Estimates for ideal, clean interfaces

{"compound": "film of BeF2(10-11) on Li2AgSb(110)", "method": "ML-r2SCAN+rVV10", "work of separation [J/m²]": 1.07}
{"compound": "P6/mmm LaZn5(0001) on Fm-3m Ag(111)", "method": "ML-r2SCAN+rVV10", "work of separation [J/m²]": 2.25}
{"compound": "P-31m Ta2N(10-10) on P63/mmc Er(10-10)", "method": "ML-r2SCAN+rVV10", "work of separation [J/m²]": 3.52}
{"compound": "film of HfS2(0001) on SiC(100) (F-43m)", "method": "ML-r2SCAN+rVV10", "work of separation [J/m²]": 1.39}
{"compound": "film of Cu(100) on TiGe2(111)", "method": "ML-r2SCAN+rVV10", "work of separation [J/m²]": 2.56}
{"compound": "film of Ni3N(0001) on ZrB2(10-11)", "method": "ML-r2SCAN+rVV10", "work of separation [J/m²]": 4.46}
{"compound": "film of Ru7B3(11-20) on ErAuSn(110)", "method": "ML-r2SCAN+rVV10", "remark": "this method failed a lab check: work of separation", "work of separation [J/m²]": 3.46}
{"compound": "film of TiSi2(001) (Fddd) on TiAl(101)", "method": "ML-r2SCAN+rVV10", "work of separation [J/m²]": 3.9}
{"compound": "film of Nb5Se4(110) on Ru(10-10)", "method": "ML-r2SCAN+rVV10", "work of separation [J/m²]": 2.76}
{"compound": "film of TiAl(101) on CdP2(100)", "method": "ML-r2SCAN+rVV10", "remark": "this method failed a lab check: work of separation", "work of separation [J/m²]": 1.83}
{"compound": "film of Pt(100) on Cu2SiSe3(010)", "method": "ML-r2SCAN+rVV10", "remark": "this method failed a lab check: work of separation", "work of separation [J/m²]": 2.54}
{"compound": "film of body-centered cubic W(110) on ZrB2(10-11)", "method": "ML-r2SCAN+rVV10", "work of separation [J/m²]": 4.8}